Estimated by a model fitted to DFT

Fm-3m Co2MnSi(111) on P4/mmm FePt(001) was studied in estimated r2SCAN+rVV10, where its interfacial work of separation equals 4.8 J/m².

R-3c Ba3W2O9(01-12) on Pca21 HfO2(110) was studied in estimated r2SCAN+rVV10, where its interfacial work of separation equals 1 J/m².

Within estimated r2SCAN+rVV10, the CoGa(110) [Pm-3m]/ScNi2(111) [Fd-3m] interface is found to have an interfacial work of separation of 3.9 J/m².

the Ni3N(0001) [P6322]/LaNi2(111) [Fd-3m] interface was studied in estimated r2SCAN+rVV10, where its interfacial work of separation equals 3.7 J/m².

the TiTe2(0001) [P-3m1]/Ca3GeO(110) [Imma] interface was studied in estimated r2SCAN+rVV10 (remark: this method failed a lab check: work of separation), where its interfacial work of separation equals 1.1 J/m².

Within estimated r2SCAN+rVV10, the ZrMo2(100) [Fd-3m]/PrCd(100) [Pm-3m] interface is found to have an interfacial work of separation of 3.4 J/m².

the Cu(100) [Fm-3m]/La3TaO7(001) [Cmcm] interface was studied in estimated r2SCAN+rVV10 (remark: this method failed a lab check: work of separation), where its interfacial work of separation equals 1.1 J/m².

Within estimated r2SCAN+rVV10, the TaP(001) [I41md]/Ti4O5(001) [I4/m] interface is found to have an interfacial work of separation of 3.1 J/m².

Within estimated r2SCAN+rVV10, the SrBi2Ta2O9(100) [Cmc21]/NdOCl(001) [P4/nmm] interface is found to have an interfacial work of separation of 0.9 J/m².

Within estimated r2SCAN+rVV10, I4/m Nb5Se4(110) on R-3c Ni3C(10-14) is found to have an interfacial work of separation of 2.4 J/m².

Within estimated r2SCAN+rVV10, the ZrGe(110) [Pnma]/BaSiN2(010) [Cmce] interface (remark: this method failed a lab check: work of separation) is found to have an interfacial work of separation of 0.8 J/m².

the NdSe(100) [Fm-3m]/Al(100) [Fm-3m] interface was studied in estimated r2SCAN+rVV10, where its interfacial work of separation equals 1.3 J/m².

P63/mmc PtSn(10-10) on Pnma FeB(210) was studied in estimated r2SCAN+rVV10, where its interfacial work of separation equals 1.9 J/m².

the LaNi2(110) [Fd-3m]/Ti2O(0001) [P-3m1] interface was studied in estimated r2SCAN+rVV10, where its interfacial work of separation equals 3.9 J/m².

the K(100) [Im-3m]/GaN(11-20) [P63mc] interface was studied in estimated r2SCAN+rVV10 (remark: this method failed a lab check: work of separation), where its interfacial work of separation equals 0.8 J/m².

the YSi(010) [Cmcm]/Bi2Te2S(0001) [R-3m] interface was studied in estimated r2SCAN+rVV10 (remark: this method failed a lab check: work of separation), where its interfacial work of separation equals 1.2 J/m².